These calculated values have been blurred a little, so none is exact

[approximate HSE06 hybrid DFT] monoclinic hafnium oxide, Ti–Y complex (Ti(Hf)–Y(Hf)): (2−/3−) CTL below the CBM = -0.45 eV